compound, symmetry, method, elastic constant (C11) [GPa]
AuCu4Pt3Se4, I-43d, ML-r²SCAN, 159